Surrogate-model predictions

| formula | functional | work of separation W_sep [J/m²] |
|---|---|---|
| R32 Ni3S2(10-11) on Pm-3m BaMoO3(100) | ML-predicted r2SCAN+rVV10 | 1.7 |